Estimated by a model fitted to DFT

At the surrogate r²SCAN+rVV10 level, ScB2(10-11) on BeO(11-20) (remark: this method failed a lab check: work of separation) shows a work per unit area to separate the interface into two free surfaces of 0.74 J/m^2.
At the surrogate r²SCAN+rVV10 level, hexagonal NbN(10-11) on CuAl2(101) shows a work per unit area to separate the interface into two free surfaces of 3.03 J/m^2.
At the surrogate r²SCAN+rVV10 level, SrCl2(111) on CdCl2(0001) shows a work per unit area to separate the interface into two free surfaces of 0.19 J/m^2.
At the surrogate r²SCAN+rVV10 level, NdS(100) on RuSi(100) (remark: this method failed a lab check: work of separation) shows a work per unit area to separate the interface into two free surfaces of 2.17 J/m^2.